Predictions of a model fitted to DFT for known or invented materials.

When Sc5Sb in No. 65 is calculated with ML-r2SCAN, the lowest unscreened intraband plasma energy over electric-field directions is 2.11 eV.
When CaInO2 in No. 166 is calculated with ML-DD-r2SCANH with spin-orbit coupling, the DD-r²SCANH direct–fundamental gap difference E_g,dir − E_g is 0.356 eV.
When FrK2CdCl5 in No. 71 is calculated with ML-r2SCAN+rVV10 shifted to the HSE06 gap, the Δn at 589 nm is 0.0150.
We ran ML-r2SCAN+rVV10 on C12H32Er2O22 in No. 2 and found that its energy separation between the two highest valence bands is 0.014 eV.